According to ML-r2SCAN+rVV10, 2L-Bi3Se4 (remark: this method failed a lab check) has an ideal work of separation of 0.31 J/m².
At the ML-r2SCAN+rVV10 level, Ca3NiSb7Pd2Rh2 [#1] shows a modulus of rigidity (G) of 27 GPa.
According to ML-DFT (r2SCAN), TbY3MgCu2Ag5Pd [#8] has a r2SCAN plasma frequency of 3.7 eV.
According to ML-DFT (r2SCAN), KAsF6 [#148] (remark: without LO-TO splitting) has an ω_max(Γ) of 683 cm^-1.
According to ML-r2SCAN+rVV10, amorphous Sr80Ta20 oxide (remark: a learned potential made the glass) has a density (d) of 5.3 g/cm³.
According to ML-DFT (r2SCAN), CoRhP2 [#194] has an estimated band gap E_g of 0.0 eV.
According to ML-HSE06+SOC, In0.125Ga0.875As/GaAs0.25P0.75 on Ge(110) (remark: this method failed a lab check) has a CBO (second layer relative to the first layer) of 0.3 eV.
At the ML-r2SCAN with HSE06 band edges level, ZrZn2 on a gallium arsenide (100) substrate (remark: this method failed a lab check) shows a Φ_Bn of 0.5 eV.